# ML estimates for possibly hypothetical materials

With ML-r²SCAN with HSE06's shift, we obtain for amorphous Ca83Hf13Si4 oxide (remark: a learned potential made the glass; this method failed a lab check) an estimated Tauc band gap of 4.79 eV.

Calculations on the (101) face of intermetallic Pu2Ni2Cu (space group P4/mbm, no. 127) with ML-RPBE yield a H2O adsorption energy (RPBE) of -0.40 eV.

Calculations on F at the O position in LiC2O2 (space group C2/m, no. 12) with ML-r²SCAN with HSE06 band edges (remark: further charges may be stable) yield a (+/0) CTL above the VBM of 1.75 eV.

With ML-r2SCAN meta-GGA, we obtain for Li3TaO4 (lithium tantalum oxide) (space group Pnma, no. 62) a static dielectric constant κ of 6.29.

Calculations on BaSe (barium selenide) (space group C2/m, no. 12) with ML-r²SCAN and r²SCAN+rVV10 yield an electronic contribution to the dielectric constant of 4.91.

Calculations on LaNiPN (space group P-3m1, no. 164) with ML-rev-vdW-DF2 yield a formation energy of -1.11 eV atom⁻¹.

Calculations on a neutral Ge vacancy in GeVS6 (space group C2/m) (Ge-rich) with ML-r²SCAN+rVV10 yield a defect formation energy of 1.76 eV.

With ML-r2SCAN meta-GGA, we obtain for the (10-1) surface of Gd2O3 (space group P2/m) an E_vac − E_VBM of 5.52 eV.

With ML-PBEsol with spin–orbit coupling, we obtain for Y10Hf3Sn6Ge3Au3 (space group P-6m2) an electrical resistivity at 300 K of 94 μΩ-cm.

With ML-r²SCAN+rVV10, we obtain for monolayer WSSe (S side down) on PdTe2 an unrelaxed work of separation W_sep of 0.28 J/m^2.

Calculations on YIr on an InGaP2(110) substrate with ML-r²SCAN with HSE06 band edges (remark: this method failed a lab check) yield an electron barrier height of 0.69 eV.

Calculations on monolayer WSSe (Se side down) in contact with Mg(0001) with ML-r²SCAN+rVV10 yield an unrelaxed work of separation W_sep of 0.38 J/m^2.